Estimates, from a fitted model

Columns: ML-estimated room-temperature thermal conductivity [W/(cm K)]; ML-estimated hardness [GPa]; ML-estimated linear thermal expansion coefficient [10⁻⁶/K]; ML-estimated Debye temperature [K]; ML-estimated volume per atom [Å³]
TiCaNa2O4 is 0.032 4.64 15.0 552 12.73
YLi2Sb2 is 0.028 2.76 17.9 275 23.4
LaPb0.08Co0.92O2.992 is 0.036 8.8 11.4 397 11.39
Al2Zn5Sb6 [Pbam, No. 55] is 0.037 3.18 10.5 256 25.4
Ag3Cs2I5 is 0.0019 0.406 35.5 97.1 39.2
NaYbV2O7 is 0.025 6.0 7.3 389 13.78
Ag4K3SbTe2Se3 is 0.0033 0.94 24.8 164 28.1
Ir0.34Ru0.66 is 0.9 3.53 6.4 484 13.69
Co2O3 is 0.17 16.4 8.1 619 8.95
SeCl6 is 0.013 0.64 36.0 151 27.6
Nd3MnGaSe7 [P63] is 0.009 3.34 11.4 229 24.6
Cs2Pr3K3SSe6 is 0.008 1.30 20.0 180 34.5
TaLa3O7 is 0.013 7.1 9.9 404 14.93
Bi4ZnK2S8 is 0.0063 1.16 19.8 197 26.1
RuDy6P2 is 0.025 4.62 11.3 242 23.8
Al5Nd3O12 is 0.08 15.1 7.5 631 11.36